Rough figures, taken from calculations and perturbed at random

monoclinic HfO2 (space group P2_1/c), S at the O position adjacent to Zr at the Hf position / approximate HSE06 / complex binding energy (positive means attraction) for S_{O}^{4+} + Zr_{Hf}^{0} → (S_{O}–Zr_{Hf})^{4+} -0.36 eV
Si, substitutional Al dopant adjacent to a substitutional Ga dopant / approximate HSE06 / complex binding energy (positive means attraction) for Al_{Si}^{-} + Ga_{Si}^{-} → (Al_{Si}–Ga_{Si})^{2-} -0.75 eV
alpha-quartz SiO2, C at the Si position adjacent to Sn at the Si position / approximate HSE06 / complex binding energy (positive means attraction) for EF at midgap 0.63 eV
α-Al2O3 (space group R-3c), F at the O position adjacent to N at the O position / approximate HSE06 / complex binding energy (positive means attraction) for F_{O}^{+} + N_{O}^{+} → (F_{O}–N_{O})^{2+} -0.21 eV